Estimates, from a fitted model

For each compound: ML-estimated band gap energy [eV]; ML-estimated heat of formation [eV/atom]; ML-estimated fusion temperature [K]; ML-estimated Debye temperature θ_D [K]
SrK2SiS3.68Te0.32 | 3.42 -1.58 1276 245
Cu2ZnSn0.97Ge0.03S4 (I-4) | 1.53 -0.60 1295 311
Ta0.5Hf0.47N0.53O1.5 | 2.21 -2.88 2198 443
Sr3Ge0.9Sn0.1Sb2Se8 | 1.08 -1.11 1107 198
Cu3RbTi2O6 | 2.19 -2.11 1389 372
Cd0.5Hg0.5F2 | 4.92 -1.98 976 230
BaTa2I2Br10 | 2.27 -1.23 695 108
Sr4Ge3S9Cl2 | 2.92 -1.57 1231 256
Ca2RhNb0.99Mn0.01O6 | 1.83 -2.70 2180 519
Ga0.1Al1.9Se3 | 3.05 -1.14 1400 265
LaP3O4 | 3.56 -2.34 1373 388
Sn7CN10 | 1.96 0.04 1411 412
Si2H8.4K0.6O8N11 | 5.31 -0.69 430 363
EuPrAgS3 | 1.84 -1.86 1524 246
Cs3Be4As3Ge4P6 | 1.31 -0.38 1255 299
La0.02Ca0.98Cl2 (Pnnm) | 7.57 -2.76 1066 263